Machine-learning estimates, not calculations

P63/mmc Ti2InN(10-10) on P-3m1 BaMg2Bi2(10-11) was studied in estimated r²SCAN+rVV10 (remark: this method failed a lab check: work of separation), where its ideal work of separation (W_sep) equals 0.9 J m⁻².

Within estimated r²SCAN+rVV10, trigonal Ti6O(0001) deposited on pyrite-type PdAs2(100) is found to have an ideal work of separation (W_sep) of 3.69 J m⁻².

Within estimated r²SCAN+rVV10, R-3c Ti2O3(01-12) on I4/mmm In(110) is found to have an ideal work of separation (W_sep) of 0.79 J m⁻².

cubic BaSnO3(110) deposited on cubic CaSe(100) was studied in estimated r²SCAN+rVV10, where its ideal work of separation (W_sep) equals 0.78 J m⁻².

the TiN(001)/rock salt-type LiCl(001) interface was studied in estimated r²SCAN+rVV10 (remark: this method failed a lab check: a work of adhesion's change between two substrates), where its separation work equals 0.4 J m⁻².

hexagonal BaAgSb(0001) deposited on trigonal CaMg2Bi2(0001) was studied in estimated r²SCAN+rVV10, where its ideal work of separation (W_sep) equals 0.88 J m⁻².

monoclinic Nb2O5(100) deposited on hexagonal WSe2(0001) was studied in estimated r²SCAN+rVV10, where its ideal work of separation (W_sep) equals 0.38 J m⁻².

the CuZn(110)/wurtzite-type GaN(11−20) interface was studied in estimated r²SCAN+rVV10 (remark: this method failed its lab check), where its separation work equals 1.64 J m⁻².

bcc Mo(110) deposited on cubic Ir(111) was studied in estimated r²SCAN+rVV10, where its ideal work of separation (W_sep) equals 6.13 J m⁻².

Within estimated r²SCAN+rVV10, antifluorite Rh2P(111) deposited on fluorite-type RaF2(111) (remark: this method failed a lab check: work of separation) is found to have an ideal work of separation (W_sep) of 1.12 J m⁻².

P63/mcm Zr5Si3(10-10) on Pnma CoB(210) was studied in estimated r²SCAN+rVV10, where its ideal work of separation (W_sep) equals 4.04 J m⁻².

Within estimated r²SCAN+rVV10, tetragonal GeO2(100) deposited on hexagonal GaS(0001) is found to have an ideal work of separation (W_sep) of 0.21 J m⁻².

Pm-3m LaPb3(100) on Pm-3m RuAl(111) was studied in estimated r²SCAN+rVV10, where its ideal work of separation (W_sep) equals 3.18 J m⁻².

Within estimated r²SCAN+rVV10, cubic TbHg(110) deposited on cubic BaSnO3(110) (remark: this method failed a lab check: work of separation) is found to have an ideal work of separation (W_sep) of 2.64 J m⁻².

Within estimated r²SCAN+rVV10, P-6m2 MoP(0001) on Fm-3m Al(100) is found to have an ideal work of separation (W_sep) of 4.73 J m⁻².

tetragonal Zr3Te(100) deposited on cubic LaCd(100) was studied in estimated r²SCAN+rVV10, where its ideal work of separation (W_sep) equals 2.35 J m⁻².